Estimates, from a fitted model

KDy₂Br₇ shows an ML-estimated formation enthalpy of around -2.1 eV per atom.
Cr₂Se₆S₃ shows an ML-estimated formation enthalpy of around -0.26 eV per atom.